# Output of a DFT surrogate for materials that may not exist (not simulated directly)

Crystal; Space group; Case; Theory; Remark; Result
disodium zinc pyrophosphate (Na2ZnP2O7); No. 136; -; ML-r2SCAN, quasi-harmonic to first order; -; average linear CTE at 300 K (r2SCAN) 14.2 ppm/°C
Na3Hf8B18; No. 187; -; ML-r2SCAN+rVV10; -; formation enthalpy -0.85 eV atom⁻¹
ML h-BN contacted by Ga(010); -; -; ML-r2SCAN+rVV10; -; unrelaxed work of adhesion 0.22 J/m²
Ca3Zn9In5Te9P7; No. 15; oxygen replacing phosphorus, under the most favorable growth conditions for the defect; ML-r2SCAN with HSE06 band edges; further charges may be stable; E_form (E_F at midgap) 2.10 eV